Values estimated by a neural network for known or invented materials:

[ML-r2SCAN+D3] non-crystalline Si₁₅Sb₂₀Se₃₁S₃₄ (at.%) (remark: a learned potential made the glass): predicted gap without tail states = 2.03 eV
[ML-DFT (r2SCAN)] Mg2Ta2Al4In2Ir (Pm), Ta and In on each other's sites, charge: 0: energy to exchange two nearby atoms = 1.47 eV
[ML-DFT (r2SCAN)] CuCoSc₃ (Fmmm, No. 69): plasma frequency = 2.51 eV
[ML-r2SCAN+rVV10] Pm-3m MgPd(100) on Cmcm BaZnOS(010) (remark: this method failed a lab check): work of separation = 1.04 J/m²